Estimated by a model fitted to DFT

Crystal & Space group & Case & Method & Remark & Result \\
\hline
β-trisilicon tetranitride & - & Zn–Ge complex ($\mathrm{Zn_{Si}}$–$\mathrm{Ge_{Si}}$) & estimated hybrid DFT (HSE06) & shallow levels aren't counted & double acceptor level (1-/2-) above E$_v$ 1.54 eV \\
hexagonal boron nitride & - & Cu–Cu complex ($\mathrm{Cu_{i}}$–$\mathrm{Cu_{i}}$) & surrogate hybrid DFT (HSE06) & shallow levels aren't counted & transition level (4+/3+) above E$_v$ 0.03 eV \\
MgO & Fm-3m & P on Mg's site next to interstitial Be & ML-estimated hybrid DFT (HSE06) & shallow levels aren't counted & acceptor ionization energy (0/1-) 5.41 eV \\
monoclinic hafnium dioxide & - & Fe–Si complex ($\mathrm{Fe_{i}}$–$\mathrm{Si_{O}}$) & estimated hybrid DFT (HSE06) & shallow levels aren't counted & transition level (5+/4+) above E$_v$ 2.09 eV \\
elemental silicon-I & - & Cu–Cu complex ($\mathrm{Cu_{i}}$–$\mathrm{Cu_{Si}}$) & ML-estimated hybrid DFT (HSE06) & shallow levels aren't counted & acceptor ionization energy (0/1-) 0.71 eV \\
α-quartz silicon dioxide & - & Ca–B complex ($\mathrm{Ca_{Si}}$–$\mathrm{B_{Si}}$) & ML-estimated hybrid DFT (HSE06) & shallow levels aren't counted & donor level (1+/0) above E$_v$ 0.85 eV \\
wurtzite zinc(II) oxide & P6$_3$mc & Be–Si complex ($\mathrm{Be_{i}}$–$\mathrm{Si_{O}}$) & surrogate hybrid DFT (HSE06) & shallow levels aren't counted & transition level (4+/2+) above E$_v$ 0.22 eV \\
alpha-aluminium oxide & R$\bar{3}$c & Li–F complex ($\mathrm{Li_{i}}$–$\mathrm{F_{i}}$) & surrogate hybrid DFT (HSE06) & shallow levels aren't counted & donor level (1+/0) above E$_v$ 1.35 eV \\
hexagonal La2O3 & P-3m1 & S on O's site next to interstitial Ni & ML-hybrid DFT (HSE06) & shallow levels aren't counted & acceptor ionization energy (0/1-) 4.96 eV \\
monoclinic zirconium oxide & - & Ta–In complex ($\mathrm{Ta_{Zr}}$–$\mathrm{In_{Zr}}$) & ML-hybrid DFT (HSE06) & shallow levels aren't counted & acceptor ionization energy (0/1-) 4.79 eV \\
2H-molybdenum(IV) sulfide & - & vacancy–Be complex ($\mathrm{Vac_{Mo}}$–$\mathrm{Be_{Mo}}$) & ML-estimated hybrid DFT (HSE06) & shallow levels aren't counted & double acceptor level (1-/2-) above E$_v$ 0.73 eV \\
bixbyite In2O3 & Ia-3 & Y on In's site next to interstitial O & ML-hybrid DFT (HSE06) & shallow levels aren't counted & double donor level (2+/1+) above E$_v$ 0.67 eV \\
zinc-blende SiGe & - & Be–B complex ($\mathrm{Be_{Ge}}$–$\mathrm{B_{Si}}$), an ordered alloy & surrogate hybrid DFT (HSE06) & shallow levels aren't counted & triple acceptor level (2-/3-) above E$_v$ 0.38 eV \\
cubic scandium(III) oxide & - & Mn–Ge complex ($\mathrm{Mn_{i}}$–$\mathrm{Ge_{Sc}}$) & ML-predicted hybrid DFT (HSE06) & shallow levels aren't counted & double acceptor level (1-/2-) above E$_v$ 5.03 eV \\
rhombohedral perovskite lanthanum aluminum oxide & - & Mn–Li complex ($\mathrm{Mn_{Al}}$–$\mathrm{Li_{Al}}$) & ML-predicted hybrid DFT (HSE06) & shallow levels aren't counted & acceptor ionization energy (0/1-) 1.16 eV \\
4H-carborundum & - & vacancy–Bi complex ($\mathrm{Vac_{Si}}$–$\mathrm{Bi_{C}}$) & ML-predicted hybrid DFT (HSE06) & shallow levels aren't counted & double donor level (2+/1+) above E$_v$ 0.3 eV \\
monoclinic HfZrO$_4$ (hafnium zirconate) & Pc & N–Ca complex ($\mathrm{N_{O}}$–$\mathrm{Ca_{Zr}}$), an ordered alloy & estimated hybrid DFT (HSE06) & shallow levels aren't counted & acceptor ionization energy (0/1-) 2.25 eV \\
tetragonal HfSiO$_4$ (hafnium orthosilicate) & I4$_1$/amd & Ni–Na complex ($\mathrm{Ni_{Si}}$–$\mathrm{Na_{Si}}$) & ML-predicted hybrid DFT (HSE06) & shallow levels aren't counted & double acceptor level (1-/2-) above E$_v$ 2.48 eV \\
monoclinic InGaZnO$_4$ (indium gallium zinc oxide) & P2/m & vacancy–Nb complex ($\mathrm{Vac_{Zn}}$–$\mathrm{Nb_{Zn}}$), an ordered alloy & surrogate hybrid DFT (HSE06) & shallow levels aren't counted & triple donor level (3+/2+) above E$_v$ 0.04 eV \\
β-gallia & C2/m & F–Ag complex ($\mathrm{F_{O}}$–$\mathrm{Ag_{Ga}}$) & ML-estimated hybrid DFT (HSE06) & shallow levels aren't counted & double donor level (2+/1+) above E$_v$ 0.19 eV \\
cubic Y2O3 & Ia-3 & Ni on Y's site next to Zr on Y's site & ML-estimated hybrid DFT (HSE06) & shallow levels aren't counted & triple acceptor level (2-/3-) above E$_v$ 5.51 eV \\
ZB gallium(III) arsenide & - & Ta–Si complex ($\mathrm{Ta_{Ga}}$–$\mathrm{Si_{As}}$) & estimated hybrid DFT (HSE06) & shallow levels aren't counted & donor level (1+/0) above E$_v$ 1 eV \\
tungstenite (tungsten disulphide) & P6$_3$/mmc & Cl–Ag complex ($\mathrm{Cl_{S}}$–$\mathrm{Ag_{W}}$) & surrogate hybrid DFT (HSE06) & shallow levels aren't counted & double acceptor level (1-/2-) above E$_v$ 1.03 eV \\
w-aluminium nitride & - & Zr–Na complex ($\mathrm{Zr_{Al}}$–$\mathrm{Na_{Al}}$) & ML-estimated hybrid DFT (HSE06) & shallow levels aren't counted & double acceptor level (1-/2-) above E$_v$ 5.57 eV \\
zinc-blende cadmium(II) telluride & F$\bar{4}$3m & P–Na complex ($\mathrm{P_{Te}}$–$\mathrm{Na_{Cd}}$) & ML-estimated hybrid DFT (HSE06) & shallow levels aren't counted & transition level (0/2-) above E$_v$ 0.61 eV \\
rutile stannic oxide & - & Zr–Cd complex ($\mathrm{Zr_{Sn}}$–$\mathrm{Cd_{Sn}}$) & ML-predicted hybrid DFT (HSE06) & shallow levels aren't counted & double acceptor level (1-/2-) above E$_v$ 1.39 eV \\
wurtzite gallium(III) nitride & - & Nb–Cl complex ($\mathrm{Nb_{Ga}}$–$\mathrm{Cl_{N}}$) & ML-hybrid DFT (HSE06) & shallow levels aren't counted & transition level (4+/3+) above E$_v$ 1.17 eV \\
diamond (carbon) & - & H–H complex ($\mathrm{H_{i}}$–$\mathrm{H_{C}}$) & estimated hybrid DFT (HSE06) & shallow levels aren't counted & double acceptor level (1-/2-) above E$_v$ 2.74 eV \\
wurtzite beryllia & P6$_3$mc & La–F complex ($\mathrm{La_{Be}}$–$\mathrm{F_{O}}$) & ML-hybrid DFT (HSE06) & shallow levels aren't counted & transition level (2+/0) above E$_v$ 6 eV \\